Within ML-r2SCAN, LaMnAg10 (I4/mmm) is found to have a bare plasma frequency ωpl of 4.3 eV.

Within ML-r2SCAN+rVV10, ordered La4Ag4GeSb2.5As2.5 (No. 21) is found to have a bare plasma frequency ωpl of 2.0 eV.

the Sc-Cu-Sn-Rh compound Sc2Cu5Sn4Rh (No. 189) was studied in ML-r2SCAN, where its bare plasma frequency ωpl equals 3.6 eV.

IrCr4Ta3S4O15 (No. 99) was studied in ML-r2SCAN+U, where its bare plasma frequency ωpl equals 1.0 eV.

ScZr2Ti4Ga (R-3m) was studied in ML-r2SCAN, where its bare plasma frequency ωpl equals 2.2 eV.

Within ML-r2SCAN, the Ca-Pt-Ag compound Ca4PtAg (No. 123) is found to have a bare plasma frequency ωpl of 3.6 eV.

Within ML-r2SCAN, Sc3CoZn (Fmmm) is found to have a bare plasma frequency ωpl of 2.2 eV.

the hafnium bismuth molybdenum nitride HfBiMoN2 (No. 123) was studied in ML-r2SCAN, where its bare plasma frequency ωpl equals 5.7 eV.